Estimates from a network trained on simulations (not simulated directly)

formula & symmetry & method & g(EF) [per eV per atom] \\
\hline
Fe2Co2Pd11Rh2 & Pmc2_1 & ML-r²SCAN & 0.655 \\
ZrMo2Sb & Cmcm & ML-r²SCAN & 0.535 \\
La2Y3Pa3Ni2Pd2 & P4/mmm & ML-r²SCAN & 1.06 \\
EuMnTl2Fe2O9 & Pnma & ML-r²SCAN+U & 0.136 \\
ZrTiNS & P-6m2 & ML-r²SCAN & 0.473 \\
Sr6AlOs & P4/mmm & ML-r²SCAN & 0.75 \\
Y4SiN3 & P6_3/mmc & ML-r²SCAN & 0.148 \\
In3RuNi2Al3 & P-62m & ML-r²SCAN & 0.390 \\